{"formula": "CuAu2F8", "sg": "P-1, No. 2", "xc": "ML-HSE06", "estimated bandgap [eV]": 3.52}